According to ML-r2SCAN+rVV10, R-3c Al2O3(0001) on Pm-3m RuAl(110) (remark: this method failed a lab check) has a work of separation of 1.59 J/m².
According to ML-r2SCAN+rVV10, hexagonal Zr (0001) deposited on tetragonal TiAl (101) (remark: this method failed a lab check) has a work of separation of 3.65 J/m².